Within ML-r²SCAN, amorphous Si48Sc45Ti7 oxynitride with 36% N (remark: a learned potential made the glass) is found to have an estimated E_gap (incl. tail states) of 2.5 eV.

a-SiO2-Ta2O5-Al2O3 (molar ratio 85.1:11.5:3.4) was studied in ML-r²SCAN (remark: a learned potential made the glass), where its estimated E_gap (incl. tail states) equals 4.0 eV.

a-S68Se17Ge15 was studied in ML-r2SCAN+D3 (remark: a learned potential made the glass), where its estimated energy gap excluding band tails equals 2.3 eV.

Within ML-HSE, a-Te66As34 (remark: a learned potential made the glass) is found to have an estimated energy gap excluding band tails of 1.3 eV.

a-Te69As14Si9Sb8 was studied in ML-HSE (remark: a learned potential made the glass), where its estimated energy gap excluding band tails equals 1.3 eV.

Within ML-r2SCAN+D3, a-S83Ga14Si3 (remark: a learned potential made the glass) is found to have an estimated energy gap excluding band tails of 1.8 eV.

amorphous Si69Al28La3 oxynitride with 37% N was studied in ML-HSE (remark: a learned potential made the glass), where its estimated E_gap (incl. tail states) equals 4.5 eV.

Within ML-r2SCAN+D3, a-Se50S32As15Ge3 (remark: a learned potential made the glass) is found to have an estimated energy gap excluding band tails of 1.8 eV.

Within ML-HSE, a-TiO2-GeO2-Y2O3 (molar ratio 68.7:28.7:2.6) (remark: a learned potential made the glass) is found to have an estimated E_gap (incl. tail states) of 4.1 eV.

Within ML-HSE, amorphous Ge15Mg9Te57Se19 (remark: a learned potential made the glass) is found to have an estimated energy gap excluding band tails of 1.5 eV.

amorphous Al46Si45Sr9 oxynitride with 33% N was studied in ML-HSE (remark: a learned potential made the glass), where its estimated E_gap (incl. tail states) equals 4.3 eV.

amorphous Sb48Mg42Ti10 oxynitride with 31% N was studied in ML-r²SCAN (remark: a learned potential made the glass), where its estimated E_gap (incl. tail states) equals 2.2 eV.

Within ML-r²SCAN, amorphous Al2O3/TiO2-doped SiO2 (10.5 mol% Al2O3 and 5.5 mol% TiO2) (remark: a learned potential made the glass) is found to have an estimated E_gap (incl. tail states) of 3.5 eV.

a-Si0.8Sc0.2O1.41N0.33 was studied in ML-HSE (remark: a learned potential made the glass), where its estimated E_gap (incl. tail states) equals 4.6 eV.

a-Te73Sb20Si7 was studied in ML-r2SCAN+D3 (remark: a learned potential made the glass), where its estimated energy gap excluding band tails equals 0.9 eV.

a-Al0.52Si0.48O0.87N0.58 was studied in ML-HSE (remark: a learned potential made the glass), where its estimated E_gap (incl. tail states) equals 4.3 eV.

a-Si0.4Ta0.38Y0.22O1.29N0.53 was studied in ML-HSE (remark: a learned potential made the glass), where its estimated E_gap (incl. tail states) equals 3.7 eV.

a-S49Ga31Si20 was studied in ML-r2SCAN+D3 (remark: a learned potential made the glass), where its estimated energy gap excluding band tails equals 2.0 eV.

amorphous As53Ga35Sc12 oxynitride with 30% N was studied in ML-r²SCAN (remark: a learned potential made the glass), where its estimated E_gap (incl. tail states) equals 2.6 eV.

Within ML-HSE, amorphous Si84Al16 oxide (remark: a learned potential made the glass) is found to have an estimated E_gap (incl. tail states) of 6.2 eV.

Within ML-HSE, amorphous Mg54Si46 oxide (remark: a learned potential made the glass) is found to have an estimated E_gap (incl. tail states) of 5.3 eV.

Within ML-r²SCAN, amorphous Al45Mg35Ta14Si6 oxide (remark: a learned potential made the glass) is found to have an estimated E_gap (incl. tail states) of 4.1 eV.

a-Se53S47 was studied in ML-HSE (remark: a learned potential made the glass), where its estimated energy gap excluding band tails equals 2.6 eV.

a-Te72Ge15Ga13 was studied in ML-HSE (remark: a learned potential made the glass), where its estimated energy gap excluding band tails equals 1.3 eV.